Surrogate-model predictions

crystal, symmetry, case, theory, result
alpha-Al2O3, R-3c, Sb on Al's site next to a vacancy of O, ML-HSE06, "E_bind (Fermi energy at mid-gap, positive = bound) 2.53 eV"
Si (silicon), -, S_Si–Na_i center, ML-HSE06, "E_bind (neutral pair from neutral constituents, positive = bound) 0.78 eV"
monoclinic zirconium dioxide, -, F_O–Sn_Zr center, estimated HSE06, "E_bind (F_O^{•} + Sn_Zr′′ -> (F_O-Sn_Zr)′, positive = bound) 0.71 eV"
o-hafnia, #29, Ni_Hf–Ti_Hf center, surrogate HSE06, "E_bind (Ni_Hf^{•} + Ti_Hf^{•} -> (Ni_Hf-Ti_Hf)^{••}, positive = bound) 0.22 eV"
4H-SiC, P63mc, vacancy of C next to interstitial Na, ML-HSE06, "E_bind (Fermi energy at the valence band edge, positive = bound) -0.33 eV"
AlN (aluminum nitride), -, H_i–Mn_i center, surrogate HSE06, "E_bind (Fermi energy at the conduction band edge, positive = bound) 0.41 eV"
alpha-quartz SiO2, P3221, Te on O's site next to Zr on Si's site, ML-HSE06, "E_bind (Te_O^{••} + Zr_Si^{×} -> (Te_O-Zr_Si)^{••}, positive = bound) 1.97 eV"
wurtzite GaN, P63mc, interstitial F next to interstitial Li, ML-predicted HSE06, "E_bind (Fermi energy at the conduction band edge, positive = bound) 0.91 eV"
zinc-blende GaAs, F-43m, N on As's site next to Nb on Ga's site, estimated HSE06, "E_bind (N_As^{×} + Nb_Ga^{••} -> (N_As-Nb_Ga)^{••}, positive = bound) -0.09 eV"
beta-Ga2O3, C2/m, K on Ga's site next to a vacancy of Ga, ML-estimated HSE06, "E_bind (K_Ga′′ + V_Ga′′′ -> (K_Ga-V_Ga)′′′′′, positive = bound) -0.95 eV"
ordered Hf0.5Zr0.5O2, #7, "F_O–C_i center, ordered alloy phase", estimated HSE06, "E_bind (F_O^{•} + C_i^{••} -> (F_O-C_i)^{•••}, positive = bound) -0.09 eV"